All values below are estimates from a machine-learned model of what the named method would give, not calculations or measurements. Some random noise has been added.

Based on ML-estimated DFT-r2SCAN, the interface segregation energy (lowest-energy interface site minus semiconductor bulk site) for a single Pt interstitial at the titanium/silicon(100) interface (remark: an idealized interface) is estimated at about -2.74 eV.
For a layer of titanium(0001) on a substrate of Al-terminated Ti2AlC(0001) with 8.9e14 atoms/cm² of O sandwiched between them (remark: this method has passed no lab check, and failed one on pairs that react), we find the ML-estimated r2SCAN+rVV10 relaxed work of separation to be about 1.7 J m-2.
In ML-estimated DFT-r2SCAN, the bulk-to-interface transfer energy (dopant energy at the best interface site minus that in the semiconductor) associated with an extra Pt atom between lattice sites at the buried interface of Ni3Ge-covered silicon(111) (remark: an idealized interface) is -1.54 eV.
As for an O–Ru defect pair (O_{Si}–Ru_{i}) in zinc-blende SiGe (No. 216, ordered alloy phase), the binding energy (positive if they attract) (between neutral defects) with ML-estimated DFT-HSE06 comes out at about 1.79 eV.
Q: What is the ML-estimated DFT-HSE06 binding energy (neutral defects, positive means attraction) for As on the O site next to Zr on the Sn site in α-SnO (P4/nmm)? A: -0.17 eV.
Density functional theory with ML-estimated DFT-r2SCAN puts the relaxed separation energy per unit area for indium(101) in contact with yttrium fluoride (010) across an interface containing 1.4e15 atoms/cm² of B (remark: not checked against measurements) at 0.18 J m-2.
